ML-r²SCAN predicts that Mg4AgPtIn2 (P-6m2) has an intraband plasma frequency of 5.38 eV.
ML-r2SCAN+rVV10 gives Ta5PdSe12 (C2/m) an intraband plasma frequency of 2.20 eV.
ML-r²SCAN predicts that CaCoNiGe2 (I-4m2) has an intraband plasma frequency of 3.66 eV.
ML-r²SCAN predicts that Ba3NbO6 (R-3) has an intraband plasma frequency of 0.69 eV.
ML-r²SCAN gives Ba2Zn6Ga2CuNi3Te6 (C2/m) an intraband plasma frequency of 2.29 eV.
ML-r²SCAN gives ScNiSn (P63mc) an intraband plasma frequency of 3.55 eV.
ML-r²SCAN gives La2Au6In (P-3m1) an intraband plasma frequency of 4.31 eV.
ML-r²SCAN predicts that V16FeRe7Ge8 (Cmmm) has an intraband plasma frequency of 2.26 eV.
ML-r2SCAN, from the Fermi surface predicts that Zr4Sc5Ta6In2Pd12 (P-4m2) has an average plasma frequency of 3.17 eV.
ML-r²SCAN gives Co3C2Ge3 (Cmcm) an intraband plasma frequency of 2.82 eV.
ML-r²SCAN gives Ra3TiMo2O9 (C2/m) an intraband plasma frequency of 1.55 eV.
ML-r²SCAN gives AgPdV2S4 (P-3m1) an intraband plasma frequency of 2.16 eV.
ML-r²SCAN gives Ni8MgP2 (P-1) an intraband plasma frequency of 3.05 eV.
ML-r²SCAN gives Mn13Zn13Ga2Cu2Si34 (Pm) an intraband plasma frequency of 1.57 eV.
ML-r²SCAN gives LiPd2Te (Cm) an intraband plasma frequency of 3.98 eV.
ML-r²SCAN gives Ti8MoSi2 (C2/m) an intraband plasma frequency of 1.70 eV.
ML-r²SCAN gives CaSc2Zr3N6 (C2/m) an intraband plasma frequency of 5.04 eV.
ML-r²SCAN gives Ti8O (P-3m1) an intraband plasma frequency of 2.49 eV.
ML-r²SCAN gives CaY2MgAu4 (R-3m) an intraband plasma frequency of 4.57 eV.
ML-r²SCAN gives Zr6Bi2As (P-62m) an intraband plasma frequency of 2.16 eV.
ML-r²SCAN gives Ca3Ga2CuSb4P (F-43m) an intraband plasma frequency of 1.51 eV.
ML-r²SCAN predicts that Ca3Mg2In4 (C2/m) has an intraband plasma frequency of 3.37 eV.
ML-r²SCAN gives Se2Be (I4/mmm) an intraband plasma frequency of 5.54 eV.
ML-r²SCAN predicts that pentlandite Co8FeS8 has an intraband plasma frequency of 2.20 eV.